{"formula": "orthorhombic ThFe2Mg10", "sg": "Cmcm", "case": "(010) face", "xc": "ML-r2SCAN", "surface energy per unit area [J/m²]": 0.91}
{"formula": "triclinic Pd8B15C", "sg": "P1", "xc": "ML-r2SCAN", "formation energy [eV/atom]": 0.01}